Machine-learning estimates for real and hypothetical materials (not first-principles results)

With ML-DFT (r2SCAN), we obtain for Ce2Rh6Be11 [R-3m] a volume magnetization μ0M of 0.031 T. With ML-DFT (r2SCAN), we obtain for Y5Ti2Cu2P2Ru2 [F-43m] an energy change from FM to the most stable non-FM ordering of 0 meV per magnetic atom. Calculations on WRh4Pd3 [I4/mmm] with ML-DFT (r2SCAN) yield a resistivity–mean free path product along the worst axis of 13.5 ×10⁻¹⁶ Ω m². With ML-r²SCAN+U shifted to the HSE06 gap, we obtain for Y2PdSnO6 [C2/m] a coefficient of direct absorption for 589 nm light of 0.0 per μm. Calculations on Sn2SeS3 [Cc] with ML-DFT (r2SCAN) yield a first moment of the normalized phonon density of states of 188 cm⁻¹. Calculations on Pt5Ga6 [Pmma] with ML-DFT (r2SCAN) yield a longitudinal wave speed cL of 4.09 km/s. With ML-DFT (r2SCAN), we obtain for HoMnFeSiC [Pmm2] (remark: 4f moments left out) a net magnetization of 0.001 μB/atom. With ML-DFT (r2SCAN), we obtain for Na2CaIn2HgF12 [P-1] an electron m* (∥ c) of 0.70 m0. With ML-DFT (r2SCAN), we obtain for Sr5Mn6GaSn6Hg2 [P4/nmm] an elastic stiffness constant C33 of 73 GPa. Calculations on Bi5O3N3 [Pmm2] with ML-hybrid DFT (HSE06) yield an electronic zero-frequency reflectivity R(0) of 0.212. With ML-r²SCAN shifted to the HSE06 gap+SOC, we obtain for Bi3GaS6 [Cmc2_1] a predicted absorption onset relative to the band gap of 0.124 eV. With ML-DFT (r2SCAN), we obtain for Nb3Pt [Pm-3n] a ratio of absorption cross-section to particle volume for a small sphere suspended in water at wavelengths of 700 to 1350 nm of 2.97 μm²/μm³. With ML-r²SCAN+U shifted to the HSE06 gap, we obtain for ZnMn(SO4)2 [C2/m] a photon energy hν at the 10 per micron onset of direct absorption of 7.40 eV. Calculations on Co_i in PrCoO2 [R-3m] with ML-r²SCAN with HSE06 band edges (remark: further charges may be stable; 4f levels left out) yield an Ec − ε(+1/0) of 1.09 eV. Calculations on F [Cmce] with ML-r²SCAN+rVV10 yield a transverse sound velocity of 1.83 km/s. With ML-r²SCAN+U, we obtain for Cs2YFe2AsCO10 [P2_1/m] an energy separation to the next conduction band of the same spin of 0.01 eV.